At the ML-r²SCAN level, the CaFe2La8(10-1) surface (C2/m, no. 12) shows a WF of 2.67 eV.

At the ML-r2SCAN+rVV10 level, amorphous Ti49Co35Si16 oxide (remark: a learned potential made the glass) shows a Young modulus of 102 GPa.

According to ML-r2SCAN with HSE06 band edges, F on O's site in Cd2P2O7 (P21/c) (remark: further charges may be stable) has a (+/0) defect level above the top of the valence band of 4.22 eV.

According to ML-r2SCAN with HSE06 band edges, Li_Zn in N12OP6Zn4 (I-43m, no. 217) (remark: further charges may be stable) has a (0/−) defect level above the top of the valence band of 0.86 eV.